Machine-learning estimates, not calculations

Calculations on ScGe(111) on a MnPd(110) substrate with ML-estimated r2SCAN+rVV10 yield an interface separation energy of 2.65 J/m^2.

Calculations on Im-3m Nb(100) on I4/m Ta4N5(001) with ML-estimated r2SCAN+rVV10 yield an interface separation energy of 3.62 J/m^2.

With ML-estimated r2SCAN+rVV10, we obtain for ScRh3(110) on a Mg(0001) substrate an interface separation energy of 3.28 J/m^2.

Calculations on In4Te3(010) on an InTaO4(110) substrate with ML-estimated r2SCAN+rVV10 yield an interface separation energy of 0.62 J/m^2.